Ca3GeSe2S2 (R-3m, No. 166) was studied in ML-r²SCAN+rVV10, where its shear modulus equals 40 GPa.
Li3AgSe2 (Ibam, No. 72) was studied in ML-r2SCAN meta-GGA, where its estimated band gap equals 2.4 eV.